Surrogate-model predictions

| formula | functional | remark | work of separation [J/m²] |
|---|---|---|---|
| I-43d Sc4C3(110) covered by Fm-3m Ag(110) | ML-r2SCAN+rVV10 | this method failed a lab check: work of separation | 1.79 |
| P63/mmc LaSeF(0001) covered by Pmn21 AgCu2PS4(010) | ML-r2SCAN+rVV10 | - | 0.48 |
| Pm-3m VRh3(110) on P6/mmm YGa2(11-20) | ML-r2SCAN+rVV10 | - | 3.61 |
| P4/nmm BaHCl(101) covered by Fd-3m ZnCr2O4(100) | ML-r2SCAN+rVV10 | - | 1.38 |
| Pm-3m TiTc(100) on P4/mmm FePt(001) | ML-r2SCAN+rVV10 | - | 4.98 |
| I4/mmm Ca4Sb2O(001) on I4/mmm Sr4P2O(001) | ML-r2SCAN+rVV10 | - | 1.17 |
| Pnma Cd2GeAs4(100) covered by Pmn21 TaIrTe4(001) | ML-r2SCAN+rVV10 | this method failed a lab check: work of separation | 0.48 |
| Sc(0001) coating on corundum-type In2O3(01−12) | ML-r2SCAN+rVV10 | this method failed a lab check: a work of adhesion's change between two substrates | 5.57 |
| Pm-3m CsCl(100) covered by Cmc21 Cs2Se3(010) | ML-r2SCAN+rVV10 | - | 0.41 |
| P63/mmc TaS2(0001) on Fd-3m LuRh2(111) | ML-r2SCAN+rVV10 | - | 2.54 |
| P6/mmm YB2(10-11) covered by Fm-3m NbN(100) | ML-r2SCAN+rVV10 | - | 2.34 |
| P6222 TaGe2(10-11) covered by P6/mmm YCu5(11-21) | ML-r2SCAN+rVV10 | - | 3.06 |